Estimated by a model fitted to DFT

| Formula | Method | Remark | Result |
|---|---|---|---|
| cubic Pd3Sn(110) on cubic calcium oxide (100) | estimated r2SCAN+rVV10 | this method failed a lab check: work of separation | work per unit area to separate the interface into two free surfaces 1.2 J/m2 |
| cubic potassium magnesium fluoride (100) on cubic lead sulfide (100) | estimated r2SCAN+rVV10 | - | work per unit area to separate the interface into two free surfaces 0.4 J/m2 |
| strontium(111)–corundum-type gallium oxide (11−20) interface | estimated r2SCAN+rVV10 | this method failed a lab check: a work of adhesion's change between two substrates | reversible work per unit area to separate the interface into two free surfaces 2.4 J/m2 |
| hexagonal Pt2Si3(0001) on cubic Mo3Ge(111) | estimated r2SCAN+rVV10 | - | work per unit area to separate the interface into two free surfaces 4.1 J/m2 |
| P63/mmc NiSb(10-11) on Pm-3m VRh3(100) | estimated r2SCAN+rVV10 | - | work per unit area to separate the interface into two free surfaces 3.7 J/m2 |
| tetragonal Ta5Ge3(101) on tetragonal tribarium silicate (110) | estimated r2SCAN+rVV10 | this method failed a lab check: work of separation | work per unit area to separate the interface into two free surfaces 2.3 J/m2 |
| P-6m2 MoP(10-11) on Pm-3m Cu3Au(110) | estimated r2SCAN+rVV10 | - | work per unit area to separate the interface into two free surfaces 3.1 J/m2 |
| R-3m PtTe(0001) on R-3m La2GeI2(0001) | estimated r2SCAN+rVV10 | this method failed a lab check: work of separation | work per unit area to separate the interface into two free surfaces 0.2 J/m2 |
| P4132 Ta3Al2C(110) on P-4m2 AlInP2(112) [zincblende (110)] | estimated r2SCAN+rVV10 | this method failed a lab check: work of separation | work per unit area to separate the interface into two free surfaces 2.3 J/m2 |
| tetragonal yttrium disilicide (001) on oP10-CrB4(101) | estimated r2SCAN+rVV10 | - | work per unit area to separate the interface into two free surfaces 2.3 J/m2 |
| tetragonal CoPt(101) on monoclinic yttrium oxyorthogermanate (110) | estimated r2SCAN+rVV10 | this method failed a lab check: work of separation | work per unit area to separate the interface into two free surfaces 1.3 J/m2 |
| tetragonal AlInP2(100) [zincblende (110)] on orthorhombic HfGeTe4(010) | estimated r2SCAN+rVV10 | - | work per unit area to separate the interface into two free surfaces 0.4 J/m2 |
| orthorhombic silver metasilicate (011) on hexagonal BaAgP(10-12) | estimated r2SCAN+rVV10 | - | work per unit area to separate the interface into two free surfaces 2.1 J/m2 |
| hexagonal Nb2AlC(0001) on hexagonal sodium antimonide (0001) | estimated r2SCAN+rVV10 | this method failed a lab check: work of separation | work per unit area to separate the interface into two free surfaces 1.4 J/m2 |
| cubic Laves phase PrPt2(100) on tetragonal Ba2OTe(001) | estimated r2SCAN+rVV10 | this method failed a lab check: work of separation | work per unit area to separate the interface into two free surfaces 1 J/m2 |
| hexagonal magnesium(10-11) on orthorhombic zinc orthostannate (001) [spinel (100)] | estimated r2SCAN+rVV10 | this method failed a lab check: work of separation | work per unit area to separate the interface into two free surfaces 1.8 J/m2 |